Task: estimate the ML-r²SCAN+rVV10 result for amorphous Nb56B32Ge12 oxide (remark: a learned potential made the glass).
Answer: Young's modulus 56 GPa

Task: estimate the ML-r²SCAN+rVV10 result for bilayer VCl2 (remark: this method failed a lab check).
Answer: work of separation 0.20 J/m²

Task: estimate the ML-r²SCAN+rVV10 with HSE06 band edges result for a film of nickel arsenide (10-10) on silver bromide (111) (remark: this method failed a lab check).
Answer: electron barrier 1.3 eV

Q: What does ML-r2SCAN give for CuAlSiO₄ (R3c, no. 161)?
A: The static dielectric constant is 4.4.

Q: What does ML-r²SCAN on a learned potential's paths give for Pr vacancy (Vac_{Pr}) diffusion in Ca₉PrGdC₃O₁₈ (I-4m2, no. 119) (ion charge: 3, path: the easiest)?
A: The migration barrier is 3.1 eV.

Q: What does ML-r2SCAN give for ordered Cu₂Cd₀.₅Zn₀.₅SnS₄ (P-42m, no. 111)?
A: The mean lattice thermal conductivity with one isotope of each element at 300 K by the Boltzmann equation in r2SCAN is 7 W/(m K).

Q: What does ML-r2SCAN give for KIn₂O₃ (I4/mmm, no. 139)?
A: The formation energy is -1.6 eV/atom.

Q: What does ML-PBEsol give for the (10-13) surface of YZrNi2P2 (P63/mmc)?
A: The surface energy is 1.8 J/m2.

Q: What does ML-r²SCAN+rVV10 give for M-fergusonite TbNbO₄?
A: The bulk modulus is 159 GPa.

Q: What does ML-r²SCANh give for RaMo3O10 (P21/c)?
A: The formation energy is -2.3 eV/atom.

Q: What does ML-r²SCAN+rVV10 give for amorphous In-Hf-O (cation ratio In:Hf = 61:39) (remark: a learned potential made the glass)?
A: The Young's modulus is 120 GPa.

Q: What does ML-r2SCAN give for Sr₃In₂(SeO₃)₆ (R-3c, no. 167)?
A: The mean electron effective mass is 1.6 m_e.

Task: estimate the ML-r2SCAN result for Pt₅Ge (C2/m, no. 12).
Answer: formation energy -0.2 eV/atom

Task: estimate the ML-r²SCAN+rVV10 result for the YTe₃ (001) surface (P4/mmm, no. 123).
Answer: work function 5.4 eV

Task: estimate the ML-r2SCAN result for crystalline Mo₃Ti on an a-HfO₂ substrate (remark: a learned potential made the glass).
Answer: unrelaxed work of separation 2.9 J/m²

Task: estimate the ML-r²SCAN with HSE06 band edges result for a H interstitial defect (Hᵢ) in BaGa₂Ge₂O₈ (P2₁/c, no. 14) (in the growth that favours it most) (remark: further charges may be stable).
Answer: formation energy with Fermi level in mid gap 0.2 eV

Task: estimate the ML-r2SCAN result for Ba₂TeZn₂As₂O₂ (I4/mmm, no. 139).
Answer: mean linear thermal expansion at 300 K 17 ppm/K

Q: What does an ML model of a learned potential give for amorphous arsenic-tellurium-selenium (16 at.% As, 49 at.% Te and 35 at.% Se)?
A: The density is 5.1 g/cm³.

Q: What does ML-RPBE give for the LaV₂Si₂C (111) surface (P4/mmm, no. 123)?
A: The adsorption energy of N by RPBE is -1.4 eV.

Q: What does ML-r²SCAN+rVV10 give for CuAu(101) bonded to Si-terminated pentamolybdenum trisilicide (110) (W5Si3 structure) (remark: this method failed a lab check)?
A: The work of separation is 2.6 J/m².

Task: estimate the ML-r2SCAN result for Zn₂Si₅O₁₂ (Amm2, no. 38).
Answer: electronic permittivity by r2SCAN 2.4

Task: estimate the ML-r²SCAN+rVV10 with HSE06 band edges result for 1L-phosphorene in contact with purple plague (111) (remark: this method failed a lab check).
Answer: electron barrier 0.4 eV

Task: estimate the ML-r2SCAN result for a single Y ↔ Ti site swap in Y₂TiO₅ (Pnma, no. 62) (charge: 0).
Answer: energy to exchange two nearby atoms 3.0 eV

Task: estimate the ML-r²SCAN with HSE06 band edges result for the interface between AuCu₃ and InGaAs₂(001) (remark: this method failed a lab check).
Answer: electron barrier 0.0 eV

Q: What does ML-HSE06 give for C at the N position (CN) in Sr(N₃)F (P2₁/m, no. 11) (remark: further charges may be stable)?
A: The transition level above valence band (0/-1) is 2.2 eV.

Task: estimate the ML-r²SCAN+rVV10 result for Ta2P3 (C2/m).
Answer: estimated band gap 0.0 eV

Q: What does ML-r²SCAN+rVV10 give for CdBe4Se5 (I-4m2)?
A: The hole mass is 0.7 m_e.

Task: estimate the ML-r2SCAN result for the (13-41) surface of Li8IrO6 (R-3).
Answer: ionization energy 3.0 eV

Q: What does ML-r²SCAN with HSE06 band edges give for a Ni vacancy defect (VNi) in HfNiSn (F-43m, no. 216) (in the growth that favours it most) (remark: further charges may be stable)?
A: The formation energy with Fermi level in mid gap is 1.2 eV.

Task: estimate the ML-r2SCAN result for the NiBi₃ (11-20) surface (R-3m, no. 166).
Answer: adsorption energy of H by r2SCAN 0.1 eV

Q: What does ML-r2SCAN give for the (001) surface of Y2RhSn (P21/m)?
A: The work function is 2.7 eV.

Task: estimate the ML-HSE06 result for CaSn₂Se₃ (Immm, no. 71).
Answer: electronic permittivity 15